Machine-learning estimates, not calculations

2H-tungsten disulfide (P6_3/mmc), Ga_{W}-Mo_{W} associate by estimated HSE (remark: shallow levels aren't counted) → (-/0) thermodynamic transition level below the conduction band edge 1.34 eV
α-quartz silica, K_{i}-O_{i} associate by ML-predicted HSE (remark: shallow levels aren't counted) → (-/0) thermodynamic transition level below the conduction band edge 4.53 eV
m-hafnium oxide, B_{Hf}-Cu_{i} associate by estimated HSE (remark: shallow levels aren't counted) → (2-/-) thermodynamic transition level below the conduction band edge 0.89 eV
h-BN (P63/mmc), N on B's site next to interstitial Li by ML-predicted HSE (remark: shallow levels aren't counted) → (+/2+) thermodynamic transition level below the conduction band edge 5.35 eV
α-Al2O3 (R-3c), Mg on Al's site next to Mg on Al's site by ML-predicted HSE (remark: shallow levels aren't counted) → (2-/-) thermodynamic transition level below the conduction band edge 6.67 eV
CaF2 (Fm-3m), In on Ca's site next to Na on Ca's site by ML-predicted HSE (remark: shallow levels aren't counted) → (2-/0) thermodynamic transition level below the conduction band edge 1.32 eV
4H-silicon carbide (P6_3mc), F_{C}-Pd_{C} associate by ML-predicted HSE (remark: shallow levels aren't counted) → donor ionization energy (0/+) 1.42 eV
rutile GeO2 (P42/mnm), Se on O's site next to interstitial F by ML-HSE (remark: shallow levels aren't counted) → (+/3+) thermodynamic transition level below the conduction band edge 3 eV
c-boron arsenide, Si_{B}-Cr_{i} associate by ML-predicted HSE (remark: shallow levels aren't counted) → donor ionization energy (0/+) 0.01 eV
silicon, C_{Si}-Co_{i} associate by ML-predicted HSE (remark: shallow levels aren't counted) → donor ionization energy (0/+) 0.24 eV
HfSiO4 (I41/amd), interstitial H next to interstitial K by ML-HSE (remark: shallow levels aren't counted) → (0/2+) thermodynamic transition level below the conduction band edge 3.04 eV
gallium arsenide, Mg_{Ga}-Mn_{i} associate by ML-estimated HSE (remark: shallow levels aren't counted) → (-/0) thermodynamic transition level below the conduction band edge 0.14 eV
diamond (carbon), Mn interstitial neighboring a vanadium interstitial by estimated HSE (remark: shallow levels aren't counted) → (-/0) thermodynamic transition level below the conduction band edge 0.05 eV
aluminum nitride, P_{N}-Se_{N} associate by ML-HSE (remark: shallow levels aren't counted) → donor ionization energy (0/+) 0.39 eV
cadmium telluride, Ge_{Cd}-P_{Cd} associate by surrogate HSE (remark: shallow levels aren't counted) → (+/3+) thermodynamic transition level below the conduction band edge 0.93 eV
rutile tin dioxide, Ga_{Sn}-Mg_{Sn} associate by ML-predicted HSE (remark: shallow levels aren't counted) → (3-/2-) thermodynamic transition level below the conduction band edge 0.82 eV